Estimated by a model fitted to DFT

Formula & Functional & Remark & Result \\
\hline
Fm-3m YSe(100)/Pm-3m Fe4N(110) & ML-r2SCAN+rVV10 & - & interface separation energy 1.8 J m-2 \\
Ca(111)/PbF2(111) interface & ML-r2SCAN+rVV10 & this method failed a lab check: a work of adhesion's change between two substrates & work of interfacial separation per unit area 1.1 J m-2 \\